Rough figures, taken from calculations and perturbed at random.

In the case of ZrSe3 on WSi2N4, the conduction band discontinuity ΔEc (positive if higher in ZrSe₃) from approximate r2SCAN+rVV10 with HSE06 band edges is -1.48 eV.
The value we adopt for the approximate r2SCAN+rVV10 with HSE06 band edges conduction band discontinuity ΔEc (positive if higher in GaSe) of a gallium selenide/germanium selenide van der Waals heterostructure is 0.02 eV.
Approximate r2SCAN+rVV10 with HSE06 band edges | phosphorene on PbFI | conduction band discontinuity ΔEc (positive if higher in phosphorene) | about 0.74 eV
Evaluating the conduction band discontinuity ΔEc (positive if higher in SiH) for a SiH/antimonene van der Waals heterostructure with approximate r2SCAN+rVV10 with HSE06 band edges gives about 0.56 eV.
In the case of a platinum diselenide/ZnPS₃ van der Waals heterostructure, the conduction band discontinuity ΔEc (positive if higher in PtSe₂) from approximate r2SCAN+rVV10 with HSE06 band edges is about -0.94 eV.
As for a zirconium nitride bromide/BiITe van der Waals heterostructure, the conduction band discontinuity ΔEc (positive if higher in ZrNBr) with approximate r2SCAN+rVV10 with HSE06 band edges comes out at -0.3 eV.
What does approximate r2SCAN+rVV10 with HSE06 band edges give for the conduction band discontinuity ΔEc (positive if higher in HfNCl) of a hafnium nitride chloride/tellurium dioxide van der Waals heterostructure? about -1.37 eV.
In the case of a molybdenum diselenide/GeBi₂Te₄ van der Waals heterostructure, the conduction band discontinuity ΔEc (positive if higher in MoSe₂) from approximate r2SCAN+rVV10 with HSE06 band edges is 1.37 eV.
As for a zirconium nitride bromide/MoSi₂N₄ van der Waals heterostructure, the conduction band discontinuity ΔEc (positive if higher in ZrNBr) with approximate r2SCAN+rVV10 with HSE06 band edges comes out at about -0.8 eV.
Applied to a germanium monosulfide/zirconium triselenide van der Waals heterostructure, approximate r2SCAN+rVV10 with HSE06 band edges gives the conduction band discontinuity ΔEc (positive if higher in GeS) as 1.59 eV.
With approximate r2SCAN+rVV10 with HSE06 band edges, the conduction band discontinuity ΔEc (positive if higher in ZrSe₂) for a zirconium diselenide/WSTe van der Waals heterostructure (remark: unreliable, as it has next to no gap) is -1.5 eV.
Evaluating the conduction band discontinuity ΔEc (positive if higher in WSTe) for a WSTe/platinum diselenide van der Waals heterostructure with approximate r2SCAN+rVV10 with HSE06 band edges gives about 0.9 eV.
The approximate r2SCAN+rVV10 with HSE06 band edges result for the conduction band discontinuity ΔEc (positive if higher in SnS) of a tin monosulfide/molybdenum diselenide van der Waals heterostructure is about 0.64 eV.
With the approximate r2SCAN+rVV10 with HSE06 band edges functional, the conduction band discontinuity ΔEc (positive if higher in Sb₂Te₂Se) for a Sb₂Te₂Se/tin disulfide van der Waals heterostructure works out to -0.10 eV.
Going by approximate r2SCAN+rVV10 with HSE06 band edges, the conduction band discontinuity ΔEc (positive if higher in GeSe) for a germanium selenide/tin diselenide van der Waals heterostructure (remark: unreliable, as it has next to no gap) should be 1.50 eV.
Going by approximate r2SCAN+rVV10 with HSE06 band edges, the conduction band discontinuity ΔEc (positive if higher in phosphorene) for a phosphorene/PbFI van der Waals heterostructure should be about 0.44 eV.
For a gallium(II) sulfide/zirconium diselenide van der Waals heterostructure, we find the approximate r2SCAN+rVV10 with HSE06 band edges conduction band discontinuity ΔEc (positive if higher in GaS) to be about 0.97 eV.
